Rough figures, taken from calculations and perturbed at random.

The approximate HSE06 hybrid DFT data give the association energy (isolated defects minus complex) for E<sub>F</sub> at the CBM for Sb on Si's site next to interstitial Si in diamond cubic Si (Fd-3m) (remark: the host may rearrange around Sb_Si–Si_i(-1)) as about 0.61 eV.
The association energy (isolated defects minus complex) for (F<sub>O</sub>-N<sub>O</sub>)<sup>6+</sup> from F<sub>O</sub><sup>+</sup> + N<sub>O</sub><sup>5+</sup> for F on O's site next to N on O's site in monoclinic HfO2 (P21/c) (remark: F_O–N_O(+6) may not be converged; N_O(+5) may not be converged), according to approximate r2SCAN meta-GGA, is -1.00 eV.
For reference, the approximate HSE06 hybrid DFT association energy (isolated defects minus complex) for (Na<sub>Ca</sub>-Y<sub>Ca</sub>)<sup>2-</sup> from Na<sub>Ca</sub><sup>-</sup> + Y<sub>Ca</sub><sup>-</sup> for Na<sub>Ca</sub>–Y<sub>Ca</sub> in fluorite CaF<sub>2</sub> (remark: the host may rearrange around Na_Ca–Y_Ca(-2); the host may rearrange around Y_Ca(-1)) is about -0.47 eV.
The approximate r2SCAN meta-GGA result for the association energy (isolated defects minus complex) for (Sr<sub>Hf</sub>-W<sub>Hf</sub>)<sup>-</sup> from Sr<sub>Hf</sub><sup>2-</sup> + W<sub>Hf</sub><sup>+</sup> of Sr on Hf's site next to W on Hf's site in HfZrO4 (Pc, an ordered alloy) is about 0.36 eV.
Note on the complex formed by B incorporated on the Si sublattice and vanadium incorporated on the Si sublattice in 4H-SiC: association energy (isolated defects minus complex) for (B<sub>Si</sub>-vanadium<sub>Si</sub>)<sup>-</sup> from B<sub>Si</sub><sup>-</sup> + vanadium<sub>Si</sub><sup>0</sup> with approximate HSE06 hybrid DFT is about 0.27 eV.
For reference, the approximate HSE06 hybrid DFT association energy (isolated defects minus complex) for E<sub>F</sub> at midgap for F<sub>O</sub>–In<sub>Ga</sub> in β-Ga<sub>2</sub>O<sub>3</sub> is -0.01 eV.
The predicted association energy (isolated defects minus complex) for E<sub>F</sub> at the CBM for Ag on Zn's site next to F on O's site in wurtzite ZnO (P63mc), using approximate HSE06 hybrid DFT, is about 1.13 eV.
We consider Al<sub>Hf</sub>–H<sub>i</sub> in ordered Hf<sub>0.5</sub>Zr<sub>0.5</sub>O<sub>2</sub> (Pc, ordered alloy), for which the approximate PBE0 association energy (isolated defects minus complex) for (Al<sub>Hf</sub>-H<sub>i</sub>)<sup>0</sup> from Al<sub>Hf</sub><sup>-</sup> + H<sub>i</sub><sup>+</sup> is 0.64 eV.
For a system consisting of N<sub>O</sub>–F<sub>i</sub> in monoclinic ZrO<sub>2</sub> (P2<sub>1</sub>/c) (remark: N_O–F_i(0) can rearrange into a lower defect; N_O–F_i can rearrange into a lower defect; F_i can rearrange into a lower defect), the approximate PBE0 association energy (isolated defects minus complex) for (N<sub>O</sub>-F<sub>i</sub>)<sup>0</sup> from N<sub>O</sub><sup>+</sup> + F<sub>i</sub><sup>-</sup> is about 1.1 eV.
The predicted association energy (isolated defects minus complex) for Fermi level at the host's own trapped hole's level for Y<sub>Zr</sub>–V<sub>O</sub> in monoclinic ZrO<sub>2</sub> (remark: the host may rearrange around Y_Zr(+1)), using approximate HSE06 hybrid DFT, is 0.39 eV.
The approximate HSE06 hybrid DFT prediction for the association energy (isolated defects minus complex) for Fermi level at the host's own trapped hole's level of F on O's site next to a vacancy of O in monoclinic ZrO2 (P21/c) is about -0.84 eV.
Checked the approximate HSE06 hybrid DFT association energy (isolated defects minus complex) for (P<sub>N</sub>-F<sub>i</sub>)<sup>3+</sup> from P<sub>N</sub><sup>+</sup> + F<sub>i</sub><sup>+</sup> + h⁺ for P on N's site next to interstitial F in wurtzite GaN (P63mc) (remark: F_i can rearrange into a lower defect) and got 3.23 eV.
The approximate HSE06 hybrid DFT number for the association energy (isolated defects minus complex) for E<sub>F</sub> at midgap of C<sub>Si</sub>–N<sub>i</sub> in Si is about 1.1 eV.
With the approximate r2SCAN meta-GGA functional, the association energy (isolated defects minus complex) for (Al<sub>Y</sub>-Si<sub>Y</sub>)<sup>-</sup> from Al<sub>Y</sub><sup>0</sup> + Si<sub>Y</sub><sup>-</sup> for Al<sub>Y</sub>–Si<sub>Y</sub> in cubic Y<sub>2</sub>O<sub>3</sub> (Ia-3) works out to 0.6 eV.
Checked the approximate r2SCAN meta-GGA association energy (isolated defects minus complex) for (C<sub>O</sub>-K<sub>i</sub>)<sup>+</sup> from C<sub>O</sub><sup>0</sup> + K<sub>i</sub><sup>+</sup> for C<sub>O</sub>–K<sub>i</sub> in quartz (SiO<sub>2</sub>) (P3<sub>2</sub>21) and got about 0.30 eV.
For F<sub>O</sub>–O<sub>i</sub> in hexagonal La<sub>2</sub>O<sub>3</sub> (P-3m1) (remark: the host may rearrange around F_O–O_i(-3)), approximate HSE06 hybrid DFT gives the association energy (isolated defects minus complex) for E<sub>F</sub> at the CBM as 1.0 eV.
The approximate r2SCAN meta-GGA data give the association energy (isolated defects minus complex) for (Al<sub>Zr</sub>-Sr<sub>Zr</sub>)<sup>-</sup> from Al<sub>Zr</sub><sup>-</sup> + Sr<sub>Zr</sub><sup>0</sup> for Al<sub>Zr</sub>–Sr<sub>Zr</sub> in monoclinic ZrO<sub>2</sub> (P2<sub>1</sub>/c) (remark: the host may rearrange around Al_Zr–Sr_Zr(-1); the host may rearrange around Sr_Zr(0)) as about 1.18 eV.
